{"formula": "orthorhombic AtBr", "sg": "Cmc21", "xc": "ML-hybrid DFT (HSE06)", "estimated band gap [eV]": 1.98}
{"formula": "tetragonal BaGdCo3B3F", "sg": "P4/nmm", "xc": "ML-hybrid DFT (HSE06)", "estimated band gap [eV]": 0.00}
{"formula": "monoclinic Mg2Ga4Te6O3", "sg": "C2", "xc": "an ML model of an optimally tuned hybrid with spin-orbit coupling", "estimated band gap [eV]": 1.85}
{"formula": "orthorhombic Ca5Sn2As6", "sg": "Pbam", "xc": "ML-GW (G0W0@r2SCAN)", "estimated band gap [eV]": 1.00}
{"formula": "monoclinic Sn9H15Se8N3O20", "sg": "Pc", "xc": "ML-hybrid DFT (HSE06)", "estimated band gap [eV]": 2.70}
{"formula": "monoclinic Ge2OF3", "sg": "Pm", "xc": "ML-hybrid DFT (HSE06)", "estimated band gap [eV]": 4.56}
{"formula": "triclinic C10H11CdNO8", "sg": "P-1", "xc": "ML-hybrid DFT (HSE06)", "estimated band gap [eV]": 3.99}
{"formula": "monoclinic CuAlSi2SeS5", "sg": "P2", "xc": "ML-hybrid DFT (HSE06)", "estimated band gap [eV]": 3.04}
{"formula": "monoclinic Ba7Cd2Zn4Hf4O21", "sg": "C2/m", "xc": "ML-DD-RSH-CAM with spin-orbit coupling", "estimated band gap [eV]": 5.49}
{"formula": "triclinic GaH20C13N3O2", "sg": "P-1", "xc": "ML-hybrid DFT (HSE06)", "estimated band gap [eV]": 4.07}
{"formula": "tetragonal V4SnGeF24", "sg": "P-42c", "xc": "ML-hybrid DFT (HSE06)", "estimated band gap [eV]": 3.71}
{"formula": "C12H7CrN6O2", "sg": "P21", "xc": "ML-hybrid DFT (HSE06)", "estimated band gap [eV]": 3.38}